Properties predicted by machine learning (not calculations)

ML-r2SCAN gives CsDyO2 [R-3m] (at 300 K) a median MFP of heat-carrying phonons of 18 nm.
ML-r2SCAN+rVV10 predicts that Cs7Mg2P3Se7S6 [P21/c] (temperature: 300 K) has a median MFP of heat-carrying phonons of 9 nm.
ML-r2SCAN+rVV10 gives ordered In0.2Al0.8Sb [R3m] (temperature: 300 K) a median MFP of heat-carrying phonons of 172 nm.
ML-r2SCAN gives Ba3SiTe2SeO12 [P2/m] (temperature: 300 K) a median MFP of heat-carrying phonons of 8 nm.
ML-r2SCAN gives La2O2(CN2) [P63/mmc] (temperature: 300 K) a median MFP of heat-carrying phonons of 20 nm.
ML-r2SCAN+rVV10 gives Cs3SbS4 [Pnma] (at 300 K) a median MFP of heat-carrying phonons of 6 nm.
ML-r2SCAN predicts that Ag3AsSe3O [Cm] (temperature: 300 K) has a median MFP of heat-carrying phonons of 4 nm.
ML-r2SCAN+rVV10 predicts that RaSn7Ge4F32 [C222] (at 300 K) has a median MFP of heat-carrying phonons of 5 nm.
ML-r2SCAN predicts that La4Si3O12 [I-43d] (temperature: 300 K) has a median MFP of heat-carrying phonons of 25 nm.
ML-r2SCAN predicts that sodalite (Na4Al3Si3O12Cl) (temperature: 300 K) has a median MFP of heat-carrying phonons of 72 nm.
ML-r2SCAN+U predicts that Li2Zn3F8 [C2/m] (temperature: 300 K) has a median MFP of heat-carrying phonons of 24 nm.
ML-r2SCAN predicts that Ag3AcO3 [P213] (temperature: 300 K) has a median MFP of heat-carrying phonons of 11 nm.